- KIn3C2 in Pmmm: ML-DFT-r2SCAN resistivity ρ at 300 K 19.7 μΩ cm